Rough figures, taken from calculations and perturbed at random

c-BN, single B vacancy and Be substituting for B on neighbouring sites by approximate HSE06 (remark: Be_B–v_B(-3) may not be converged; Be_B–v_B can rearrange into a lower defect) → thermodynamic charge transition level (-2/-3) from the valence band 3.28 eV
4H-SiC, complex of the F_i defect and the Be_Si substitutional defect at nearest-neighbour separation by approximate HSE06 (remark: Be_Si–F_i can rearrange into a lower defect) → ε(-1/-3) referenced to the valence band edge 3.18 eV